Estimates, from a fitted model

Columns: ML-estimated bandgap [electron-volts]; ML-estimated thermal conductivity [W m⁻¹ K⁻¹]
Al₀.₀₄Ga₃.₉₆SiC₄ is 2.04 8.8
calcium europium zirconium oxide Ca₀.₈₉Eu₀.₁₁ZrO₃ is 4.09 2.94
sodium cadmium sulfide Na₂Cd₃S₄ is 2.71 1.70
potassium platinum copper carbide K₂PtCu₀.₀₈C₁.₉₂ is 1.83 2.65
Mn0.35Zn0.65Ga2Se4 is 2.41 2.15
As1.34P0.66Ru is 0.76 15.5
silver mercury titanium sulfide AgHgTiS₃ is 1.19 0.429
Tb6NiO10 is 3.29 2.27
CuC₀.₉₅₂S₀.₈₆N₀.₉₅₂Br₀.₁₄ [R3m, No. 160] is 3.85 1.78
Fe₁.₉Mg₀.₁SiO₄ is 3.31 2.96
AlAsO₃S is 4.19 3.45
Cd0.84Hg0.16Se is 1.09 1.64
Gd₄Ti(TeO)₄ [C2/m, No. 12] is 0.15 1.54
Al0.95B0.05H3 is 4.04 9.7
GaAs₀.₉₄Bi₀.₀₆ is 1.04 12.5
holmium titanium sulfide Ho₂TiS₅ is 1.11 1.37